Machine-learning estimates, not calculations

formula  functional  remark  work of interfacial separation [J/m²]
Pm-3m ZrRu(100) on P42/mnm Bi2MgO6(110)  ML-estimated r²SCAN+rVV10  this method failed a lab check: work of separation  9
I41md NbAs(101) on Fm-3m LaSe(100)  ML-estimated r²SCAN+rVV10  -  2.1
P-6m2 NbN(10-10) on I-42d MgSiAs2(100)  ML-estimated r²SCAN+rVV10  this method failed a lab check: work of separation  1
InSe (0001) [P63/mmc] on cubic TbN (100)  ML-estimated r²SCAN+rVV10  -  0.4